Predictions of a model fitted to DFT for real and hypothetical materials (not simulated directly):

- AgO_x-inserted amorphous SiO2/HfO2: ML-DFT (r2SCAN) (remark: a learned potential made the glass; this method failed a lab check; the HfO2 is largely crystalline) ΔVt -0.945 V